compound; method; remark; ideal work of separation [J/m2]
bilayer Zn(OH)2; ML-r2SCAN+rVV10; this method failed a lab check; 0.53
2L-Pd(OH)2; ML-r2SCAN+rVV10; this method failed a lab check; 0.73
2L-Al2Sn4O11; ML-r2SCAN+rVV10; this method failed a lab check; 0.38
2L-CaHCl; ML-r2SCAN+rVV10; this method failed a lab check; 0.36
2L-CoTe; ML-r2SCAN+rVV10; this method failed a lab check; 0.37
bilayer TcTe2; ML-r2SCAN+rVV10; this method failed a lab check; 0.33
bilayer MgBr2; ML-r2SCAN+rVV10; this method failed a lab check; 0.17
bilayer Mg2Al2Se5; ML-r2SCAN+rVV10; this method failed a lab check; 0.24
bilayer V2Te6I; ML-r2SCAN+rVV10; this method failed a lab check; 0.31
2L-SrSb2Se4; ML-r2SCAN+rVV10; this method failed a lab check; 0.30
bilayer ThTe2Br2; ML-r2SCAN+rVV10; this method failed a lab check; 0.23
2L-CuTeCl; ML-r2SCAN+rVV10; this method failed a lab check; 0.34
2L-Ta2AgS4; ML-r2SCAN+rVV10; this method failed a lab check; 0.40
2L-Nb2Te; ML-r2SCAN+rVV10; this method failed a lab check; 0.52
2L-CuCN2H3; ML-r2SCAN+rVV10; this method failed a lab check; 0.35
2L-WRb2Se4; ML-r2SCAN+rVV10; this method failed a lab check; 0.25
2L-SnBi2Te4; ML-r2SCAN+rVV10; this method failed a lab check; 0.31
2L-CuTe2I; ML-r2SCAN+rVV10; this method failed a lab check; 0.30
2L-Pb3Te4; ML-r2SCAN+rVV10; this method failed a lab check; 0.36
2L-SbC4Ge4F(H2Ge)2; ML-r2SCAN+rVV10; this method failed a lab check; 0.32
bilayer CrOI; ML-r2SCAN+rVV10; this method failed a lab check; 0.27
2L-SrBr2(H2O)2; ML-r2SCAN+rVV10; this method failed a lab check; 0.47
2L-CrPS4; ML-r2SCAN+rVV10; this method failed a lab check; 0.25
2L-GeP2; ML-r2SCAN+rVV10; this method failed a lab check; 0.30